Every entry in this file is a machine-learned estimate of what the listed functional would return, not a calculated or measured result. Some random noise has been added.

The predicted energy of segregation (dopant at the optimal interface site minus dopant in the semiconductor) for an interstitial Zr atom in the interfacial region of Y3Si5 (AlB2 type with ordered vacancies)/germanium(100) (remark: an idealized interface), using ML-predicted r2SCAN meta-GGA, is -1.3 eV.
Estimated best-site segregation energy (interface minus semiconductor interior) for Sb on a host lattice site at the boundary between silicon(110) and a film of sodium (remark: an idealized interface) (ML-predicted r2SCAN meta-GGA): about -1.7 eV.
System: one Al atom in an interstitial position at the interface of silicon(111) with an overlayer of ScRu (remark: an idealized interface); functional: ML-predicted r2SCAN meta-GGA; interfacial segregation energy (energy at the preferred interface site, taking the semiconductor interior as zero): about -2.23 eV.
With the ML-predicted r2SCAN meta-GGA functional, the dopant segregation energy (positive if the dopant prefers the semiconductor interior to every interface site) for substitutional C on the Si site at the interface that silicon(100) forms with TiGa3 (remark: an idealized interface) works out to -0.18 eV.
Note on the trichromium silicide/SiGe(110) heterointerface hosting the Sn-on-Si substitution (remark: an idealized interface): segregation energy with ML-predicted r2SCAN meta-GGA is about 0.4 eV.
Evaluating the segregation energy (best interface site versus semiconductor bulk, negative values favour pile-up) for a single Sc interstitial at the interface that silicon(111) forms with Hf3Si2 (remark: an idealized interface) with ML-predicted r2SCAN meta-GGA gives -1.8 eV.
The ML-predicted r2SCAN meta-GGA result for the segregation energy per atom (most stable interface position minus a position inside the semiconductor) of P substituting for Si at the interface of a-HfSiO4 on silicon(100) (remark: an idealized interface; a learned potential made the glass) is -0.70 eV.
The predicted interface segregation energy for N on a host lattice site placed at the trivanadium silicide (A15)-on-silicon(110) interface (remark: an idealized interface), using ML-predicted r2SCAN meta-GGA, is about -1.4 eV.
ML-predicted r2SCAN meta-GGA dopant segregation energy (best interface site relative to the semiconductor interior, negative if the interface is preferred) for the ScRu/silicon(111) interface with a single Hf interstitial (remark: an idealized interface): -3.03 eV.
The segregation energy per atom (most stable interface position minus a position inside the semiconductor) that ML-predicted r2SCAN meta-GGA assigns to the C-on-Si substitution placed at the triiron silicide-on-silicon(111) interface (remark: an idealized interface) is about 0.3 eV.
Based on ML-predicted r2SCAN meta-GGA, the segregation energy (dopant energy at the best interface site minus that inside the semiconductor) for the P_Si substitutional defect at the interface of SiGe(100) with an overlayer of TaSn2 (remark: an idealized interface) is estimated at -0.57 eV.
In the ML-predicted r2SCAN meta-GGA description of the N-on-Si substitution where antimony meets SiGe(110) (remark: an idealized interface), the interfacial segregation energy is -1.6 eV.
In ML-predicted r2SCAN meta-GGA, the energy of segregation (dopant at the optimal interface site minus dopant in the semiconductor) associated with one vanadium atom in an interstitial position where tungsten meets silicon(111) (remark: an idealized interface) is -2.15 eV.
Note on one Zn atom in place of a host Si atom at the buried interface of Mo3Ge-covered silicon(110) (remark: an idealized interface): bulk-to-interface segregation energy with ML-predicted r2SCAN meta-GGA is -1.7 eV.
For one S atom in place of a host Si atom at the plane of contact between yttrium dodecaboride and silicon(110) (remark: an idealized interface), the segregation energy per dopant atom at the ML-predicted r2SCAN meta-GGA level of theory is about -1.87 eV.
Going by ML-predicted r2SCAN meta-GGA, the segregation energy (final minus initial energy as the dopant leaves the semiconductor interior for the best interface site) for the Y5Sn3 (relaxed from COD 1527516)/silicon(100) interface with a single Ni interstitial (remark: an idealized interface) should be -1.3 eV.
With exchange and correlation described by ML-predicted r2SCAN meta-GGA, the energy of segregation (dopant at the optimal interface site minus dopant in the semiconductor) for the S_Ge substitutional defect at the interface of Zr5Ge3 (Mn5Si3 type) on germanium(111) (remark: an idealized interface) is about -3.3 eV.
ML-predicted r2SCAN meta-GGA | Nb at an interstitial site located at the silicon(100)/vanadium nitride (rock salt) boundary (remark: an idealized interface) | best-site segregation energy | -1.8 eV
